Learned estimates of DFT results

crystal; functional; remark; work of separation [J/m^2]
SrS2(100) (I4/mcm)/SrZnF4(001) (I41/a); ML-r2SCAN+rVV10; this method failed a lab check; 1.04
LiF(100) (Fm-3m)/Cu(100) (Fm-3m); ML-r2SCAN+rVV10; this method failed a lab check; 0.51
F-43m GaN(100) on Pnma LaYO3(001), fit 3; ML-r2SCAN+rVV10; this method failed a lab check; 3.10
P-1 HfZrO4(001) [baddeleyite (001)] on Fd-3m Ge(100), fit 3; ML-r2SCAN+rVV10; this method failed a lab check; 1.02
NbO(100) (Pm-3m)/LaS(100) (Fm-3m); ML-r2SCAN+rVV10; this method failed a lab check; 1.83
Nb2Se(001) (C2/m)/ZrO2(100) (P42/nmc); ML-r2SCAN+rVV10; this method failed a lab check; 1.05
Fddd Sc2Se3(001) on P21/c Ag2SiS3(001); ML-r2SCAN+rVV10; this method failed a lab check; 0.61
Pd(100) (Fm-3m)/V6Si5(110) (Ibam); ML-r2SCAN+rVV10; this method failed a lab check; 4.84
Fm-3m CaS(100) on Pnma BaCu2Se2(100); ML-r2SCAN+rVV10; this method failed a lab check; 0.95
Fd-3m YRh2(111) on I-42d CuGaS2(110), fit 2; ML-r2SCAN+rVV10; this method failed a lab check; 2.36
CoSi(100) (P213)/RbNdS2(0001) (R-3m); ML-r2SCAN+rVV10; this method failed a lab check; 0.29
RbHoSe2(10-14) (R-3m)/WSe2(0001) (P63/mmc); ML-r2SCAN+rVV10; this method failed a lab check; 0.31